Properties predicted by machine learning for possibly hypothetical materials.

[ML-r²SCAN with hybrid band edges] a-Al0.5Dy0.5O1.09N0.27/4H-SiC stack (remark: a learned potential made the glass; this method failed a lab check; 4f levels left out): conduction-edge offset (barrier for electrons) = 0.41 eV
[ML-r²SCAN with hybrid band edges, after melting in r²SCAN] a-La0.8Hf0.2O1.6/Ge stack (remark: this method failed a lab check): conduction-edge offset (barrier for electrons) = 2.82 eV
[ML-r²SCAN with hybrid band edges] a-Zr0.7Nb0.3O2.15/Si3Ge stack (remark: a learned potential made the glass; this method failed a lab check): conduction-edge offset (barrier for electrons) = 0.80 eV
[ML-r²SCAN with hybrid band edges] a-Y2Ti2O7/GaN stack (remark: a learned potential made the glass; this method failed a lab check): conduction-edge offset (barrier for electrons) = 1.05 eV
[ML-r²SCAN with hybrid band edges] a-Al0.8Sr0.2O1.02N0.25/1L-WS2 stack (remark: a learned potential made the glass; this method failed a lab check): conduction-edge offset (barrier for electrons) = 2.44 eV
[ML-r²SCAN with hybrid band edges] a-La0.7Y0.3O1.29N0.14/GaN stack (remark: a learned potential made the glass; this method failed a lab check): conduction-edge offset (barrier for electrons) = 1.20 eV
[ML-r²SCAN with hybrid band edges] amorphous B0.7Mg0.3O1.35 on GaN (remark: a learned potential made the glass; this method failed a lab check): conduction-edge offset (barrier for electrons) = 3.83 eV
[ML-r²SCAN with hybrid band edges] a-Si0.7Zr0.3O1.45N0.36/GaN stack (remark: a learned potential made the glass; this method failed a lab check): conduction-edge offset (barrier for electrons) = 2.55 eV
[ML-r²SCAN with hybrid band edges] a-Nb0.9Zr0.1O2.45/GaN stack (remark: a learned potential made the glass; this method failed a lab check): conduction-edge offset (barrier for electrons) = 0.80 eV
[ML-r²SCAN with hybrid band edges] amorphous B0.8La0.2O1.09N0.27 on GaN (remark: a learned potential made the glass; this method failed a lab check): conduction-edge offset (barrier for electrons) = 3.30 eV
[ML-r²SCAN with hybrid band edges] a-Sn0.9Er0.1O1.22Mg0.52/InGaAs2 stack (remark: a learned potential made the glass; this method failed a lab check; 4f levels left out): conduction-edge offset (barrier for electrons) = 0.91 eV
[ML-r²SCAN with hybrid band edges] amorphous Ti0.8Ga0.2O1.9 on Ga2AsSb (remark: a learned potential made the glass; this method failed a lab check): conduction-edge offset (barrier for electrons) = 1.12 eV
[ML-r²SCAN with hybrid band edges] amorphous Ta0.7Tb0.3O2.2 on 4H-SiC (remark: a learned potential made the glass; this method failed a lab check; 4f levels left out): conduction-edge offset (barrier for electrons) = 0.33 eV
[ML-r²SCAN with hybrid band edges] a-Y0.7Al0.3O1.09N0.27/GaN stack (remark: a learned potential made the glass; this method failed a lab check): conduction-edge offset (barrier for electrons) = 1.36 eV
[ML-r²SCAN with hybrid band edges] amorphous Ta0.6Nd0.4O2.1 on GaN (remark: a learned potential made the glass; this method failed a lab check; 4f levels left out): conduction-edge offset (barrier for electrons) = 1.64 eV
[ML-r²SCAN with hybrid band edges] a-Tb0.7P0.3O1.8/SiGe stack (remark: a learned potential made the glass; this method failed a lab check; 4f levels left out): conduction-edge offset (barrier for electrons) = 2.86 eV
[ML-r²SCAN with hybrid band edges] a-Si0.9Sc0.1O1.19N0.51/GaN stack (remark: a learned potential made the glass; this method failed a lab check): conduction-edge offset (barrier for electrons) = 3.25 eV
[ML-r²SCAN with hybrid band edges] amorphous Nb0.7Ca0.3O2.05 on monolayer MoS2 (remark: a learned potential made the glass; this method failed a lab check): conduction-edge offset (barrier for electrons) = 1.25 eV
[ML-r²SCAN with hybrid band edges] a-B0.7Hf0.3O1.65/4H-SiC stack (remark: a learned potential made the glass; this method failed a lab check): conduction-edge offset (barrier for electrons) = 2.13 eV
[ML-r²SCAN with hybrid band edges] amorphous Nb0.6Hf0.4O1.4N0.6 on Si3Ge (remark: a learned potential made the glass; this method failed a lab check): conduction-edge offset (barrier for electrons) = 0.12 eV
[ML-r²SCAN with hybrid band edges] amorphous Al0.7Zr0.3O1.65 on 4H-SiC (remark: a learned potential made the glass; this method failed a lab check): conduction-edge offset (barrier for electrons) = 0.99 eV
[ML-r²SCAN with hybrid band edges] amorphous Ga0.6Zr0.4O1.7 on Ge (remark: a learned potential made the glass; this method failed a lab check): conduction-edge offset (barrier for electrons) = 1.45 eV
[ML-r²SCAN with hybrid band edges] amorphous Ta0.7Sr0.3O2.05 on GaN (remark: a learned potential made the glass; this method failed a lab check): conduction-edge offset (barrier for electrons) = 1.72 eV
[ML-r²SCAN with hybrid band edges] a-Al0.8La0.2O1.29N0.14/InGaAs2 stack (remark: a learned potential made the glass; this method failed a lab check): conduction-edge offset (barrier for electrons) = 2.95 eV